Estimates, from a fitted model

VN<sub>0.0264</sub>C<sub>0.8536</sub> is characterized by a room-temperature ML-estimated Young's modulus of 408 GPa.

The reference value for the ML-estimated Young modulus of MnSiCu<sub>2</sub> is 147 GPa.

A: the cobalt niobium silicide Co<sub>0.24</sub>Nb<sub>0.76</sub>Si has an ML-estimated Young's modulus of 241 gigapascals.